A fitted model's guesses for real and hypothetical materials (not calculations).

Calculations on Ba5Mg4Si4 (I4/m, #87) with ML-r2SCAN yield a position of the lowest plasmon resonance of 10.4 eV.